These calculated values have been blurred a little, so none is exact.

The table lists the approximate r2SCAN+rVV10 with HSE06 band edges electron barrier from the lower sheet into the upper for a vertical GeSe/SnS2 heterostructure of monolayers (remark: unreliable, as it has next to no gap) as 1.38 eV.
With the approximate r2SCAN functional, the unrelaxed work of separation for a crystalline Ti3ZrN4/a-Al2O3 stack (remark: a learned potential made the glass) works out to 1.64 J/m².
In approximate r2SCAN, the segregation energy (from the interior of Ge) associated with the Na interstitial at the interface between the Ge layer and the underlying Si0.25Ge0.75(001) (2D concentration of 1.59×10¹⁴ atoms per cm²) (remark: the alloy is an ordered stand-in) is -0.02 eV.
When BiClTe on In2Se3-tet (remark: this method failed a lab check: barrier for holes) is treated with approximate r2SCAN+rVV10 with HSE06 band edges, the hole barrier from the lower sheet into the upper is 0.88 eV.
Approximate r2SCAN upper bound on the migration barrier (in all three dimensions) for the C–vacancy pair moving on the O sublattice in monoclinic zirconium(IV) oxide (P21/c, q = 0): 3.3 eV.
Turning to As on C's site next to P on C's site in C (Fd-3m) (remark: As_C–P_C(-1) has rearranged away from the named sites; the host may rearrange around As_C–P_C(-1); As_C–P_C(-2) has rearranged away from the named sites; the host may rearrange around As_C–P_C(-2)), the approximate HSE06 transition level above valence band (-1/-2) amounts to about 5.25 eV.
Note on a substitutional Sn impurity (Ge or Si site) at the Ge-on-Si(110) interface (2D concentration of 0.8×10¹⁴ atoms per cm²): segregation energy (from the interior of Ge) with approximate r2SCAN is 0.0 eV.
Modelling Si2CN4(100) [Aea2] on a RuSi(100) [P213] substrate with approximate r2SCAN+rVV10, one finds that the work of separation is 1.40 J/m².
In approximate HSE06, the transition level above valence band (+2/+1) associated with Y on the Al site paired with a N vacancy defect in wurtzite aluminium nitride (P63mc) is about 1.56 eV.
Approximate HSE06 transition level above valence band (+2/+1) for Cl on the S site paired with Re on the Mo site in 2H-moly disulfide (P63/mmc): about -0.02 eV.
Estimated top of the highest hop in which the guest moves for Sn migration by the vacancy mechanism in CaF2 (Fm-3m, fluorite-type, on Ca's site, paired with a vacancy of Ca, charge 0) (approximate HSE06): about 1.0 eV.
Applied to a vertical GeS/WSi2N4 heterostructure of monolayers (remark: this method failed a lab check: barrier for holes), approximate r2SCAN+rVV10 with HSE06 band edges gives the hole barrier from the lower sheet into the upper as about -0.15 eV.
